crystal  method  remark  predicted Tauc gap [eV]
amorphous Ti68S19Bi13 oxide  ML-r²SCAN with HSE06's shift  a learned potential made the glass; this method failed a lab check  3.9
amorphous In46Ge19Se35  ML-r²SCAN with HSE06's shift  a learned potential made the glass; this method failed a lab check  0.4